melt-quenched amorphous (TiO2)0.866(SiO2)0.103(Ga2O3)0.031 was studied in ML-r²SCAN (remark: a learned potential made the glass), where its static dielectric constant equals 24.5.
amorphous In41Sn35Ge14W10 oxide was studied in ML-r²SCAN (remark: a learned potential made the glass), where its static dielectric constant equals 14.5.
Within ML-r²SCAN, melt-quenched amorphous Si24Te29Se29S18 (remark: a learned potential made the glass) is found to have a static dielectric constant of 8.7.
Within ML-r²SCAN, amorphous Te60Co29Ti11 oxide (remark: a learned potential made the glass) is found to have a static dielectric constant of 19.3.
Within ML-r²SCAN, melt-quenched amorphous (SiO2)0.7(ZrO2)0.3 (remark: a learned potential made the glass) is found to have a static dielectric constant of 6.78.
amorphous Hf44Cu39Al17 oxide was studied in ML-r²SCAN (remark: a learned potential made the glass), where its static dielectric constant equals 16.1.
melt-quenched amorphous (ZnO)0.646(Ga2O3)0.189(SiO2)0.134(Al2O3)0.03 was studied in ML-r²SCAN (remark: a learned potential made the glass), where its static dielectric constant equals 10.8.
Within ML-r²SCAN, amorphous Ta94La6 oxide (remark: a learned potential made the glass) is found to have a static dielectric constant of 19.4.
amorphous Si53B28Ba19 oxynitride with 19% N was studied in ML-r²SCAN (remark: a learned potential made the glass), where its static dielectric constant equals 6.98.
melt-quenched amorphous Ni14Ge23Te55Se8 was studied in ML-r²SCAN (remark: a learned potential made the glass), where its static dielectric constant equals 22.5.
Within ML-r²SCAN, amorphous Si74B26 oxynitride with 11% N (remark: a learned potential made the glass) is found to have a static dielectric constant of 3.96.
melt-quenched amorphous Si63Te37 was studied in ML-r²SCAN (remark: a learned potential made the glass), where its static dielectric constant equals 13.0.